Surrogate-model predictions

Q: What does ML-predicted HSE06 give for the (V_Hf + Be_Hf) complex in monoclinic hafnium(IV) oxide [P21/c, monoclinic]?
A: The binding energy (positive if they attract) (Be_Hf(-2) + v_Hf(0) → Be_Hf–v_Hf(-2)) is 1.1 eV.

Q: What does estimated HSE06 give for the (Hf_Al + Ge_Al) complex in theta-aluminum(III) oxide [C2/m, monoclinic] (remark: shallow levels aren't counted)?
A: The transition level above valence band (-1/-2) is 6.1 eV.